Neural-network predictions for materials that may not exist.

Within ML-r²SCAN with HSE06 band edges, interstitial H in Ba2Nb2O7 (Cmc21) (remark: further charges may be stable) is found to have a transition level above valence band (+1/0) of 3.76 eV.
AgInLiSe4Tl (I-4, no. 82) was studied in ML-r²SCAN+rVV10, where its bulk modulus equals 42.3 GPa.
Within ML-r²SCAN+U and HSE06, AsLiO2 (Pmmn, no. 59) is found to have an electronic permittivity of 3.56.
Within ML-HSEsol, BiH3Sn6 (Cmc2_1, no. 36) is found to have a static permittivity of 19.8.
The point defect Vac_O^{×} in BaO3Te (P4_1, no. 76) (O-rich conditions) was studied in ML-r²SCAN+rVV10, where its defect formation energy equals 3.00 eV.
Within ML-r2SCAN, a CuPb gate on alumina (remark: a learned potential made the glass; this method failed a lab check) is found to have an effective work function of 4.13 eV.
Within ML-r²SCAN+rVV10 with HSE06 band edges, gallium (010) on top of calcium molybdate (001) (scheelite structure) is found to have an electron barrier of 0.53 eV.
amorphous Ta53Ti39Y8 oxide was studied in ML-r²SCAN with HSE06's shift (remark: a learned potential made the glass; this method failed a lab check), where its estimated Tauc gap equals 4.30 eV.
amorphous SiTeS (atomic ratio Si:Te:S = 8:79:13) was studied in ML-r²SCAN+D3 (remark: a learned potential made the glass), where its estimated gap without tail states equals 0.99 eV.
BeNO2P (Cc, no. 9) was studied in ML-r2SCAN, where its hole mass equals 2.91 m_e.
Within ML-r²SCAN with hybrid band edges, B0.7Ta0.3O1.8 in contact with SiGe (remark: a learned potential made the glass; this method failed a lab check) is found to have an electron barrier of 1.65 eV.
BrLi3O (Pm-3m, no. 221) was studied in ML-r2SCAN, where its mean lattice thermal conductivity with one isotope of each element at 300 K by the Boltzmann equation in r2SCAN equals 5.2 W/(m K).
As2Cu3Na2Rb (R-3m, no. 166) was studied in ML-HSE06, where its estimated band gap equals 1.13 eV.
F11Gd9O14U2 (P4, no. 75) was studied in ML-r2SCAN, where its mean electron mass equals 23.2 electron masses.
FeS6Zr3 (C2/m, no. 12) was studied in ML-r2SCAN, where its estimated band gap equals 0.00 eV.
Within ML-HSE06, Li6Mg6O17 (Amm2, no. 38) is found to have an estimated band gap of 4.92 eV.
Within ML-r²SCAN+rVV10, GaInSe (Cmcm, no. 63) is found to have a plasma frequency of 2.21 eV.
Cs2HfNa2O4 (Cmce, no. 64) was studied in ML-r2SCAN, where its mean lattice thermal conductivity with one isotope of each element at 300 K by the Boltzmann equation in r2SCAN equals 1.11 W/(m K).
Within ML-RPBE, the (001) surface of MgZr4N5 (I4/m) is found to have an adsorption energy of N by RPBE of 0.89 eV.
The (01-12) surface of Ca2InRuO6 (R-3) was studied in ML-PBEsol, where its ionization potential equals 4.65 eV.
Zn13Mn17O48 (P-1) was studied in ML-r²SCAN+U, where its estimated band gap equals 0.93 eV.
amorphous Sr54Si40La6 oxide was studied in an ML model of a learned potential, where its density equals 3.93 g/cm³.
a cubic potassium nickel trifluoride (100)/orthorhombic barium zinc oxysulfide (011) stack was studied in ML-r²SCAN+rVV10 (remark: this method failed a lab check), where its work of separation equals 1.16 J/m².
Bi3Sc3Si4 (C2/m, no. 12) was studied in ML-r²SCAN+rVV10, quasi-harmonic to first order, where its mean linear thermal expansion at 300 K by r2SCAN equals 13.8 10⁻⁶/K.